non-crystalline SiMgOx (Si:Mg = 90:10) by an ML model of a learned potential → mass density ρm 2.23 g/cm^3
amorphous B0.9Al0.1O1.29N0.14 on 4H-SiC by ML-r²SCAN with hybrid band edges (remark: a learned potential made the glass; this method failed a lab check) → conduction-band offset ΔEc (barrier for electrons) 3.22 eV